Machine-learning estimates, not calculations

surrogate r2SCAN+rVV10 run on fcc Pd(110)/monoclinic Pt3Si(110) finished: work of separation per unit area = 3.51 J/m2